Estimated by a model fitted to DFT

## In (101) [I4/mmm]/CuInS2 (101) [I-42d]
ML-r2SCAN+rVV10 results
remark: this method failed a lab check: work of separation
work of separation: 0.8 J/m²

## Cu(001) on Sc2O3(110) (bixbyite structure)
ML-r2SCAN+rVV10 results
remark: this method failed a lab check: a work of adhesion's change between two substrates
work of separation: 1.2 J/m²

## Ge (100) [Fd-3m]/LaOS (201) [Cmce]
ML-r2SCAN+rVV10 results
work of separation: 1.6 J/m²

## P6/mmm TiB2(0001) on P21/m MoTe2(001)
ML-r2SCAN+rVV10 results
work of separation: 2.3 J/m²

## Co (100) [Fm-3m]/ScB2 (0001) [P6/mmm]
ML-r2SCAN+rVV10 results
work of separation: 5.4 J/m²

## ZrTe2 (0001) [P-3m1]/TaS3 (10-2) [P21/m]
ML-r2SCAN+rVV10 results
work of separation: 0.2 J/m²

## TaB (010) [Cmcm]/ZrH2 (112) [I4/mmm]
ML-r2SCAN+rVV10 results
work of separation: 4.3 J/m²

## P63/mcm Hf5Ge3(10-10) on Pm-3m LaSn3(110)
ML-r2SCAN+rVV10 results
work of separation: 2.6 J/m²

## CaP (10-10) [P-62m]/Rb2S (110) [Fm-3m]
ML-r2SCAN+rVV10 results
work of separation: 1.1 J/m²

## Cmcm NbB(001) on I4/mmm Ba3In2O6(001)
ML-r2SCAN+rVV10 results
remark: this method failed a lab check: work of separation
work of separation: 2.2 J/m²

## Fm-3m Al(110) on P42/mnm TiO2(100)
ML-r2SCAN+rVV10 results
remark: this method failed a lab check: work of separation
work of separation: 1.2 J/m²

## Ta (100) [Im-3m]/Mn2Au (001) [I4/mmm]
ML-r2SCAN+rVV10 results
work of separation: 4.7 J/m²

## Au (100) [Fm-3m]/Ca4P2O (001) [I4/mmm]
ML-r2SCAN+rVV10 results
remark: this method failed a lab check: work of separation
work of separation: 1.5 J/m²

## P6/mmm LaCu2(0001) on Fm-3m Mg2Sn(111)
ML-r2SCAN+rVV10 results
remark: this method failed a lab check: work of separation
work of separation: 1.6 J/m²

## KO (110) [Cmce]/YVO4 (100) [I41/amd]
ML-r2SCAN+rVV10 results
work of separation: 1 J/m²

## Fm-3m TbAs(100) on F-43m NbFeSb(110)
ML-r2SCAN+rVV10 results
remark: this method failed a lab check: work of separation
work of separation: 1.8 J/m²

## Nd (0001) [P63/mmc]/YB6 (111) [Pm-3m]
ML-r2SCAN+rVV10 results
work of separation: 2.3 J/m²

## Al2O3 (0001) [R-3c]/ZnO2H2 (010) [P212121]
ML-r2SCAN+rVV10 results
work of separation: 1.9 J/m²

## Im-3m Cr(111) on R-3 CaPdF6(11-20)
ML-r2SCAN+rVV10 results
remark: this method failed a lab check: work of separation
work of separation: 4.1 J/m²

## W (100) [Pm-3n]/CaSO4 (010) [Cmcm]
ML-r2SCAN+rVV10 results
remark: this method failed a lab check: work of separation
work of separation: 0.9 J/m²

## Pm-3m Sc3InN(110) on P21/c MoO2(10-1)
ML-r2SCAN+rVV10 results
work of separation: 2.7 J/m²

## RbNdS2 (0001) [R-3m]/SrZn2P2 (0001) [P-3m1]
ML-r2SCAN+rVV10 results
work of separation: 0.3 J/m²

## TiO (201) [C2/m]/LaS (100) [Fm-3m]
ML-r2SCAN+rVV10 results
work of separation: 1.6 J/m²

## Fe (111) [Im-3m]/Hf2N2S (01-11) [P-3m1]
ML-r2SCAN+rVV10 results
remark: this method failed a lab check: work of separation
work of separation: 1.8 J/m²

## FeSi-type CoSi (110)–Zr (0001) interface
ML-r2SCAN+rVV10 results
remark: this method has passed no lab check, and failed one on pairs that react
work of separation: 3.9 J/m²

## Cr (110) [Im-3m]/Mo3Si (100) [Pm-3n]
ML-r2SCAN+rVV10 results
work of separation: 4.4 J/m²

## Sr2NBr (0001) [R-3m]/CsCl (110) [Pm-3m]
ML-r2SCAN+rVV10 results
work of separation: 0.2 J/m²

## NbPd3 (112) [I4/mmm]/BaAg2 (011) [Imma]
ML-r2SCAN+rVV10 results
work of separation: 2.2 J/m²

## Ca3PN (110) [Pm-3m]/AgCuS (010) [Cmcm]
ML-r2SCAN+rVV10 results
work of separation: 1 J/m²

## SrN6 (001) [Fddd]/PtGeSe (100) [Pca21]
ML-r2SCAN+rVV10 results
work of separation: 0.6 J/m²

## Pm-3m Pd3Sn(111) on P-3m1 MgBr2(0001)
ML-r2SCAN+rVV10 results
remark: this method failed a lab check: work of separation
work of separation: 0.4 J/m²

## CuAl2-type Mo2B (101)–Os (0001) interface
ML-r2SCAN+rVV10 results
remark: this method has passed no lab check, and failed one on pairs that react
work of separation: 5.4 J/m²